Neural-network predictions for possibly hypothetical materials

IrTaSe4 in Pmn2_1, No. 31 by ML-HSE06 hybrid DFT → estimated bandgap energy 0.64 eV
(NH4)2HgCl4·H2O in Pbam, No. 55 by ML-HSE06 hybrid DFT → estimated bandgap energy 3.96 eV